orthorhombic SiAs (Cmc21) was studied in ML-r2SCAN+rVV10, where its formation energy from the elements equals -0.09 eV per atom.
monoclinic Mn2Pt2Cu3 (C2/m) was studied in ML-DFT-r2SCAN, where its plasma energy ħω_p equals 3.72 eV.
amorphous Ti0.8Dy0.2O1.9 on SiGe3 was studied in ML-r2SCAN with hybrid band edges (remark: a learned potential made the glass; this method failed a lab check; 4f levels left out), where its conduction-edge offset (Ti0.8Dy0.2O1.9 relative to SiGe3) equals 0.98 eV.
the tetragonal Mg2SiTe4(101) surface (I-42m) was studied in ML-DFT-r2SCAN, where its ionization potential equals 5.72 eV.